Cl8Li5V (Cmmm) by ML-r2SCAN+U -> electron effective mass 15.8 electron masses
Al3Hg2Li3Te10Zn2 (Pna21) by ML-r2SCAN, without spin-orbit coupling, over all directions -> electron effective mass 0.253 electron masses
F2H4LiSrY (P-1) by ML-r2SCAN meta-GGA -> electron effective mass 1.11 electron masses
CsNbRh2S6 (C2) by ML-r2SCAN meta-GGA -> electron effective mass 1.47 electron masses
Bi3CaGa9Hg2O21 (P-1) by ML-r2SCAN meta-GGA -> electron effective mass 1.08 electron masses
Ba4O9Ta2 (P-6) by ML-r2SCAN meta-GGA -> electron effective mass 1.21 electron masses
C3H6Al6O (P21/c) by ML-r2SCAN+rVV10 -> electron effective mass 1.07 electron masses
F6Fr2ScTl (P1) by ML-r2SCAN meta-GGA -> electron effective mass 1.17 electron masses
BeF4Li2 (Cmcm) by ML-r2SCAN meta-GGA -> electron effective mass 0.70 electron masses
BaLa2O4 (Pnma) by ML-r2SCAN+rVV10 -> electron effective mass 0.84 electron masses
Ge2Na3PaTe6 (C2/m) by ML-r2SCAN meta-GGA -> electron effective mass 20.4 electron masses
C10H12N4O5S2Sn (C2/c) by ML-r2SCAN+rVV10 -> electron effective mass 5.4 electron masses
Al2CaGe2O8 (P-1) by ML-r2SCAN+rVV10 -> electron effective mass 0.46 electron masses
InO8SbSr4 (Cmmm) by ML-r2SCAN meta-GGA -> electron effective mass 0.40 electron masses
GdO6Ra2Ta (Fm-3m) by ML-r2SCAN meta-GGA -> electron effective mass 0.66 electron masses
Ca11P10 (Immm) by ML-r2SCAN+rVV10 -> electron effective mass 0.89 electron masses
AsS3Sc (Cmc21) by ML-r2SCAN meta-GGA -> electron effective mass 0.67 electron masses
Mg3Ag3P3Se8S4 (Pnma) by ML-r2SCAN meta-GGA -> electron effective mass 1.28 electron masses
Al2CrF11Sr (P-1) by ML-r2SCAN+U -> electron effective mass 15.8 electron masses
RbWBr6 (R-3) by ML-r2SCAN+rVV10 -> electron effective mass 1.78 electron masses
BaBi2S8 (P-1) by ML-r2SCAN+rVV10 -> electron effective mass 0.61 electron masses
Cu2S3Ti (Cc) by ML-r2SCAN meta-GGA -> electron effective mass 1.16 electron masses
K3Sr9Sc2P6RhO30 (C2/m) by ML-r2SCAN+U -> electron effective mass 4.0 electron masses
Rb2Mg2Sn2WF16 (C2/c) by ML-r2SCAN meta-GGA -> electron effective mass 23.5 electron masses
Na3SbO4·3H2O (R3) by ML-r2SCAN meta-GGA -> electron effective mass 0.51 electron masses
CaF20Mo3 (P-1) by ML-r2SCAN+U -> electron effective mass 25.8 electron masses
Cs4GdLi6P3Se14 (I222) by ML-r2SCAN+rVV10 -> electron effective mass 0.99 electron masses
LiNaTe (P4/nmm) by ML-r2SCAN+rVV10 -> electron effective mass 0.252 electron masses
Ba3Mg5W8O24 (P222) by ML-r2SCAN+U -> electron effective mass 5.4 electron masses
Cu4GaO8Sc3 (P63/mmc) by ML-HSE06 with spin-orbit coupling where it matters, over all directions -> electron effective mass 0.73 electron masses
F2NbO (P1) by ML-r2SCAN+U -> electron effective mass 1.39 electron masses
Gd2MnO6Y (P1) by ML-r2SCAN+U -> electron effective mass 6.8 electron masses